# Estimates from a network trained on simulations for known or invented materials (not simulated directly)

| Crystal | Symmetry | System | Functional | Remark | Defect's formation energy in mid-gap, under the growth that favours it [eV] |
|---|---|---|---|---|---|
| B3As2P | Cmc2_1 | oxygen interstitial defect | an ML model of the study of a defect (r2SCAN, against HSE06's band edges) | further charges may be stable | 3.5 |
| SmLaCs2S4 | Pmma | magnesium substituting for samarium | an ML model of the study of a defect (r2SCAN, against HSE06's band edges) | further charges may be stable | 0.7 |